Neural-network predictions (not first-principles results)

formula & space group & case & functional & ionization energy [eV] \\
\hline
rhombohedral Ga6Ge5C4O28 & R-3, #148 & (01-12) surface & ML-DFT-r2SCAN & 7.77 \\
monoclinic Sr3U2N6 & C2/m, #12 & (001) surface & ML-DFT-r2SCAN & 2.14 \\
orthorhombic Cs3LiCu2Te2S & Cmcm, #63 & (010) surface & ML-DFT-r2SCAN & 2.93 \\
orthorhombic B2TeS2 & Pnma, #62 & (100) surface & ML-r2SCAN+D4 & 5.33 \\
SrGa6Al6O19 & P63mc & (11-20) surface & ML-DFT-r2SCAN & 6.34 \\
rhombohedral Ra4ZrO6 & R-3c, #167 & (11-26) surface & ML-DFT-r2SCAN & 3.00 \\
monoclinic CdAl2Br8 & C2/m, #12 & (20-1) surface & ML-r2SCAN+D4 & 7.45 \\
orthorhombic Tl2ZnTe2 & Ibam, #72 & (010) surface & ML-DFT-r2SCAN & 4.43 \\
orthorhombic RbLuMgS3 & Cmcm, #63 & (010) surface & ML-DFT-r2SCAN & 3.55 \\
Mg10Nb7PO30 & P63/mmc & (10-10) surface & ML-DFT-r2SCAN & 6.54 \\
tetragonal Na2ZnPbSe4 & I-4, #82 & (100) surface & ML-DFT-r2SCAN & 5.78 \\
orthorhombic Rb3GaSb2 & Ibam, #72 & (010) surface & ML-r2SCAN+rVV10 & 2.26 \\
monoclinic Sc5Nb3N10 & C2/m, #12 & (151) surface & ML-DFT-r2SCAN & 4.48 \\
PuTi2Zn6O12 & P-1 & (01-2) surface & ML-DFT-r2SCAN & 5.91 \\
orthorhombic BeGaAsTe & P222_1, #17 & (110) surface & ML-r2SCAN+rVV10 & 5.36 \\
rhombohedral TaVI6 & R3, #146 & (3-1-21) surface & ML-DFT-r2SCAN & 5.44 \\